Estimates from a network trained on simulations for real and hypothetical materials (not simulated directly)

Compound & Symmetry & System & Method & Remark & Result \\
\hline
Ba4PN & P2/m, No. 10 & - & ML-r2SCAN+rVV10 & - & heat of formation -0.79 eV per atom \\
Ba12Sc6Ti6Si2O37 & P422, No. 89 & - & ML-r2SCAN+rVV10 & without LO-TO splitting & highest phonon wavenumber at q = 0 (without LO–TO splitting) 892 1/cm \\
GaAl2P3 & Cmc21 & - & ML-r²SCAN & - & heat of formation -0.66 eV per atom \\
LiY5S8 & I-4, No. 82 & V_S^× defect, sulfur-rich environment & ML-r²SCAN & - & E_f 4.36 eV \\
InP (001) with a TiNi overlayer & - & - & ML-r²SCAN & - & specific interface energy γi -0.43 J/m^2 \\
Sr7V4O12 & P2_1/c, No. 14 & - & ML-r2SCAN+U & without LO-TO splitting & highest phonon wavenumber at q = 0 (without LO–TO splitting) 676 1/cm \\
CrCu4BiSeS4(001) surface & Imm2, No. 44 & - & ML-BEEF-vdW, on RPBE's structures & - & adsorption energy ΔE_H calculated with the BEEF-vdW functional 0.23 eV \\
TaGe2Sn4 & C2 & - & ML-r²SCAN & - & heat of formation 0.10 eV per atom \\
MgZn2Al3 & Pm-3 & - & ML-r²SCAN & - & free-carrier plasma frequency 6.68 eV \\
amorphous Si47Al26Ta23Ti4 oxide & - & - & ML-HSE06 & a learned potential made the glass & predicted Eg (with band tails) 4.74 eV \\
Pd (111) coating on wurtzite-type GaN (10−10) & - & - & ML-r2SCAN+rVV10 with HSE06 band edges & - & electron barrier height 1.77 eV \\
HgScHf2N2 & P-3m1, No. 164 & - & ML-r²SCAN & - & free-carrier plasma frequency 3.87 eV \\
Ba2InSi2 & Immm & (011) surface & ML-r²SCAN & - & E_vac − EF 2.29 eV \\
MgMn7O8 & Imm2, No. 44 & temp. 300 K & ML-r²SCAN & - & monoisotopic lattice thermal conductivity 15.4 W/(m K) \\
BeNi3Pt2 & P6/mmm, No. 191 & - & ML-r²SCAN & - & incompressibility 210 GPa \\
YMgAl & P6_3/mmc, No. 194 & - & ML-OFR2 & - & heat of formation -0.29 eV per atom \\
ScRhSi & Pnma & (201) surface & ML-r²SCAN & - & γ_surf 1.92 J/m^2 \\
In2Te3S2(100) surface & C2/m, No. 12 & - & ML-r2SCAN+rVV10 & - & γ_surf 0.18 J/m^2 \\
amorphous 68.4SiO2-24.3P2O5-7.2Al2O3 (mol%) & - & - & ML-r2SCAN+rVV10 & a learned potential made the glass & ρ 2.34 g/cm³ \\
crystalline Hf3NbN4 on Al2O3, with 4.5 interfacial O atoms per nm² & - & - & ML-r²SCAN & a learned potential made the glass & work of separation W_sep without relaxation 4.60 J/m^2 \\
Na0.5Ag0.5TaO3/PbTiO3 interface on a (001) NdGaO3 substrate & - & - & an ML model of a dielectric-dependent hybrid+SOC & this method failed a lab check & band offset VBM(Na0.5Ag0.5TaO3) − VBM(PbTiO3) -0.68 eV \\
MgHgZn2Se4 & I-42m, No. 121 & - & ML-r²SCAN & - & isotope-pure κph at T = 300 K, averaged over directions (BTE, r2SCAN) 2.59 W/(m K) \\
BeCl2·6H2O(10-10) surface & P321, No. 150 & from the bulk band edges & ML-HSE06 & - & valence band maximum below the vacuum level 8.00 eV \\
Ag2GaBS4 & I-4 & Sn on Ga's site & ML-r2SCAN with HSE06 band edges & further charges may be stable & (0/1-) acceptor level above the valence band 1.88 eV \\